A fitted model's guesses for known or invented materials (not simulated directly):

When the Li impurity in Co at T = 900 K is calculated with ML-r²SCAN, the GB segregation free energy is -0.23 eV.
When the Fe impurity in Pd at T = 400 K is calculated with ML-r²SCAN, the GB segregation free energy is -0.09 eV.
We ran ML-r²SCAN on the Zr impurity in Al at T = 400 K and found that its GB segregation free energy is -0.47 eV.
We ran ML-r²SCAN on the Tl impurity in Ag at T = 600 K and found that its GB segregation free energy is -0.24 eV.
We ran ML-r²SCAN on the Hg impurity in Ni at T = 450 K and found that its GB segregation free energy is -0.82 eV.
We ran ML-r²SCAN on the As impurity in Ni at T = 800 K and found that its GB segregation free energy is -0.62 eV.
We ran ML-r²SCAN on Ba in Cu at 850 K and found that its GB segregation free energy is -2.26 eV.
When the Cr impurity in W at T = 600 K is calculated with ML-r²SCAN, the GB segregation free energy is -0.62 eV.
We ran ML-r²SCAN on I in Al at 550 K and found that its GB segregation free energy is -1.79 eV.
We ran ML-r²SCAN on the Au impurity in Ru at T = 550 K and found that its GB segregation free energy is -0.71 eV.
We ran ML-r²SCAN on the Nb impurity in Ir at T = 600 K and found that its GB segregation free energy is -0.33 eV.
We ran ML-r²SCAN on the F impurity in Au at T = 550 K and found that its GB segregation free energy is -0.46 eV.